# Neural-network predictions for possibly hypothetical materials (not calculations)

Compound, Method, Remark, εs
"glassy W–Al–Ge–O (16.6 at.% W, 8.2 at.% Al, 4.4 at.% Ge and 70.8 at.% O)", ML-r²SCAN, a learned potential made the glass, 7.6
glassy La₃₈.₁Pb₂.₄O₅₉.₅, ML-r²SCAN, a learned potential made the glass, 26.7
glassy BiPTeSe (atomic ratio Bi:P:Te:Se = 17:3:27:53), ML-r²SCAN, a learned potential made the glass, 26.2
amorphous As31Ag16Se53, ML-r²SCAN, a learned potential made the glass, 17.8
amorphous In85Y11Sn4 oxide, ML-r²SCAN, a learned potential made the glass, 16.3
"glassy Sr–W–Bi–O (16.5 at.% Sr, 11 at.% W, 9.2 at.% Bi and 63.3 at.% O)", ML-r²SCAN, a learned potential made the glass, 13.4
"glassy Si–In–Sn–O (15.4 at.% Si, 15.1 at.% In, 5.4 at.% Sn and 64.2 at.% O)", ML-r²SCAN, a learned potential made the glass, 9.9
"glassy In–Si–Ge–O (21 at.% In, 12.5 at.% Si, 3.3 at.% Ge and 63.2 at.% O)", ML-r²SCAN, a learned potential made the glass, 10.7